# Output of a DFT surrogate

## TcInO4 in No. 13
ML-r2SCAN meta-GGA results
electronic part of the relative permittivity at the r²SCAN level: 9

## Rb2NiNp3O12 in No. 166
ML-r2SCAN meta-GGA results
clamped-ion dielectric permittivity ε(∞): 4.6

## Ag2MgSnS4 in P-4
ML-r2SCAN and r2SCAN+rVV10 results
clamped-ion dielectric permittivity ε(∞): 5.9

## YSiBO5 in No. 14
ML-r2SCANh results
clamped-ion dielectric permittivity ε(∞): 3.1

## SrLaMnAlO6 in No. 216
ML-HSE06 hybrid DFT results
clamped-ion dielectric permittivity ε(∞): 5.0

## LuOSe in No. 12
ML-r2SCAN meta-GGA results
clamped-ion dielectric permittivity ε(∞): 6.4

## NaGdSiS4 in No. 4
ML-HSE06 hybrid DFT results
clamped-ion dielectric permittivity ε(∞): 4.5

## La8O8Te3Se in P4/mmm
ML-r2SCAN meta-GGA results
clamped-ion dielectric permittivity ε(∞): 6.0

## zinc fluoride in No. 225
ML-HSE06 hybrid DFT results
clamped-ion dielectric permittivity ε(∞): 2.4

## BaCa2Pd3F18 in No. 158
ML-HSE06 hybrid DFT results
clamped-ion dielectric permittivity ε(∞): 2.5

## SrCoSnO4 in Imma
ML-r2SCAN+U and HSE06 results
clamped-ion dielectric permittivity ε(∞): 3.6

## Ca2LaVN4 in No. 31
ML-r2SCAN meta-GGA results
clamped-ion dielectric permittivity ε(∞): 5.9

## Ba2PdZrO6 in Fm-3m
ML-HSE06 hybrid DFT results
clamped-ion dielectric permittivity ε(∞): 5.6

## NH4NaCuF4 in No. 33
ML-HSE06 hybrid DFT results
clamped-ion dielectric permittivity ε(∞): 2.2

## NaScF6 in No. 2
ML-HSE06 hybrid DFT results
clamped-ion dielectric permittivity ε(∞): 2.1

## Ga3P4 in No. 1
ML-r2SCAN meta-GGA results
electronic part of the relative permittivity at the r²SCAN level: 11

## ScTe2 in P21/c
ML-r2SCAN meta-GGA results
electronic part of the relative permittivity at the r²SCAN level: 18

## Mn3V5Mo4O26 in No. 194
ML-HSE06 hybrid DFT results
clamped-ion dielectric permittivity ε(∞): 4.9

## SrPt9Pb2S12 in No. 31
ML-r2SCAN and r2SCAN+rVV10 results
clamped-ion dielectric permittivity ε(∞): 13

## ZrCoSb in No. 216
ML-r2SCAN meta-GGA results
clamped-ion dielectric permittivity ε(∞): 17

## MgCoFeO4 in No. 15
ML-HSE06 hybrid DFT results
clamped-ion dielectric permittivity ε(∞): 4.6

## Dy2Nb4Pd2Se3S8 in No. 9
ML-HSE06 hybrid DFT results
clamped-ion dielectric permittivity ε(∞): 11

## LiLuO2 in No. 166
ML-HSE06 hybrid DFT results
clamped-ion dielectric permittivity ε(∞): 3.4

## HfTa(PO4)3 in No. 161
ML-HSE06 hybrid DFT results
clamped-ion dielectric permittivity ε(∞): 2.8

## LaP3S6 in No. 11
ML-r2SCAN meta-GGA results
electronic part of the relative permittivity at the r²SCAN level: 7.6

## CaNi2(AsO4)2 in No. 148
ML-r2SCAN+U and HSE06 results
clamped-ion dielectric permittivity ε(∞): 3.4

## Rb3LiIn4Se8 in No. 33
ML-r2SCAN meta-GGA results
clamped-ion dielectric permittivity ε(∞): 4.9

## Ag4CdP12 in No. 14
ML-r2SCAN meta-GGA results
electronic part of the relative permittivity at the r²SCAN level: 12

## PbPdTeO6 in No. 163
ML-r2SCAN meta-GGA results
clamped-ion dielectric permittivity ε(∞): 6.0

## Mg4Al6CrO16 in No. 82
ML-r2SCAN meta-GGA results
clamped-ion dielectric permittivity ε(∞): 2.8

## Mg2RhTaO6 in No. 87
ML-HSE06 hybrid DFT results
clamped-ion dielectric permittivity ε(∞): 4.7

## InRuNbO6 in No. 102
ML-r2SCAN meta-GGA results
electronic part of the relative permittivity at the r²SCAN level: 7.2